Estimates for ideal, clean interfaces

According to ML-estimated r2SCAN+rVV10, Cmcm CaPtO3(110) on Pa-3 MgSe2(110) has a W_sep of 1.8 J/m2. According to ML-estimated r2SCAN+rVV10, the tetragonal ZrO2(001)/orthorhombic MgSiN2(010) interface has a W_sep of 3.1 J/m2. According to ML-estimated r2SCAN+rVV10, the orthorhombic Ca3AsN(110)/orthorhombic BaPdS2(010) interface has a W_sep of 0.9 J/m2. According to ML-estimated r2SCAN+rVV10, the orthorhombic Ti9Se2(100)/scheelite CaWO4(112) interface (remark: this method failed a lab check: work of separation) has a W_sep of 2.2 J/m2. According to ML-estimated r2SCAN+rVV10, Pm-3m CoGa(110) on Im-3m Ta(110) has a W_sep of 4.7 J/m2. At the ML-estimated r2SCAN+rVV10 level, Fd-3m LaRu2(111) on R-3m Sr3P2O8(0001) (remark: this method failed a lab check: work of separation) shows a W_sep of 1.3 J/m2. According to ML-estimated r2SCAN+rVV10, P4mm BaTiO3(110) on P-3m1 Ba3MgNb2O9(11-20) has a W_sep of 2 J/m2. According to ML-estimated r2SCAN+rVV10, the body-centered tetragonal In(001)/hcp Os(10-10) interface has a W_sep of 2.9 J/m2.